ML-r2SCAN with HSE06 band edges gives Ca vacancy in CaY2O4 in Pnma (remark: further charges may be stable) a trap level E_t − E_v (+1/0) of 0.8 eV. ML-DD-RSH-CAM gives the oxygen vacancy in Mg3O5Sr2 in Pmmm, #47 (remark: further charges may be stable) a trap level E_t − E_v (+1/0) of 4.7 eV.